Zr<sub>3</sub>Cu<sub>4</sub>Si<sub>2</sub> in contact with β-Ga<sub>2</sub>O<sub>3</sub>(100) by ML-DFT (r2SCAN) -> γ<sub>int</sub> -2.09 J/m^2